Estimates, from a fitted model

# ML-estimated highest phonon frequency [cm⁻¹]; ML-estimated characteristic Debye temperature [K]
LiAuRu2 350, 305
Br₆Pb₄S 200, 123
Li₂ZnSO₅ 1300, 486
I41/acd TeC 850, 194
Ca₂Fe₀.₂₅Ni₀.₇₅TeO₆ 740, 490
Rb₂SeF₆ 560, 192
HfAs2 250, 347
Fe₂BaGe₂O₇F₂ 890, 382
CsCuP₂S₆ 610, 192
WCoCu₂O₆ 830, 356
Bi2PS2 460, 163
Ba₂EuAs₂ 150, 187
Nd3Ti2Cr3O13 770, 544
Pnnm B2Cr2Ir 660, 525
TaCr2I3O13 880, 329
Cs₂CaTe₂O₆ 730, 221